# Machine-learning estimates for real and hypothetical materials (not simulated directly)

ML-r2SCAN+U gives Ba1 Cr2 O6 (No. 63) a hole mass of 10 m_e.
ML-r2SCAN+U gives Ge4 Nd4 O22 V5 (No. 2) a hole mass of 5 m_e.
ML-DFT-r2SCAN predicts that Ni2(CH4N2S)(CN)2 (No. 4) has a hole mass of 4 m_e.
ML-r2SCAN+rVV10 predicts that Sr16TeAs8Se3 (Fmm2) has a hole mass of 1.0 m_e.
ML-DFT-r2SCAN gives H4N2SO2 (C2/m) a hole mass of 3.0 m_e.
ML-r2SCAN+rVV10 gives Na3SeS2 (I4mm) a hole mass of 1.6 m_e.
ML-r2SCAN+rVV10 predicts that ordered BaSe0.5S0.5 (No. 129) has a hole mass of 1.0 m_e.
ML-DFT-r2SCAN predicts that K1 O6 U1 V1 (No. 74) has a hole mass of 2.7 m_e.
ML-r2SCAN+rVV10 predicts that Se19 Si7 Th2 (No. 164) has a hole mass of 2.7 m_e.
ML-r2SCAN+rVV10 gives RbVAl2S7 (C2) a hole mass of 2.8 m_e.
ML-r2SCAN+rVV10 gives Cl5 Cs3 Hg1 (No. 140) a hole mass of 4 m_e.
ML-DFT-r2SCAN gives calcium metaantimonate (No. 162) a hole mass of 5 m_e.
ML-r2SCAN+rVV10 gives Ca6 S5 Se1 (No. 12) a hole mass of 0.9 m_e.
ML-DFT-r2SCAN gives Ca2 Sn1 Sr1 Te4 (No. 139) a hole mass of 0.19 m_e.
ML-DFT-r2SCAN predicts that Sr3HfZrTiO9 (Cc) has a hole mass of 2.6 m_e.
ML-r2SCAN+U gives Mg6 O7 (No. 2) a hole mass of 4 m_e.
ML-r2SCAN+U gives F1 Fe1 O3 S1 (No. 14) a hole mass of 19 m_e.
ML-HSE06 with spin-orbit coupling where it matters, averaged at 300 K, over all directions predicts that TlInGa2Se4 (I422) has a mean hole mass in HSE06 of 0.5 mₑ.
ML-DFT-r2SCAN predicts that Ba3 O9 Sn2 Zr1 (No. 164) has a hole mass of 2.2 m_e.
ML-DFT-r2SCAN gives Be2HfS4 (P4122) a hole mass of 0.9 m_e.
ML-r2SCAN+rVV10 gives Ba2 S6 Te1 (No. 2) a hole mass of 1.5 m_e.
ML-DFT-r2SCAN predicts that Ag1 Cu1 F6 Y1 (No. 163) has a hole mass of 10 m_e.
ML-r2SCAN+U predicts that Co2 O4 Tl1 (No. 10) has a hole mass of 1.1 m_e.
ML-DFT-r2SCAN gives rhombohedral sodium niobate (No. 161) a hole mass of 3.2 m_e.
ML-r2SCAN+U gives Ba1 Bi4 Fe4 O15 Ti1 (No. 8) a hole mass of 2.3 m_e.
ML-r2SCAN+U+rVV10 predicts that LiI2Br (Amm2) has a hole mass of 0.7 m_e.
ML-r2SCAN+rVV10 predicts that Ge2 Mg4 S9 Th1 (No. 5) has a hole mass of 2.3 m_e.
ML-DFT-r2SCAN gives K2Ca8H24Pt3Rh2 (Pmmn) a hole mass of 3.2 m_e.
ML-DFT-r2SCAN gives K8Al2SiP4S18 (P-4) a hole mass of 5 m_e.
ML-DFT-r2SCAN predicts that PmScSiO5 (P212121) has a hole mass of 4 m_e.
ML-r2SCAN+rVV10 gives Cs2 Cu2 Se4 U1 (No. 12) a hole mass of 1.6 m_e.
ML-DFT-r2SCAN gives Ac3 Na1 O8 (No. 121) a hole mass of 2.9 m_e.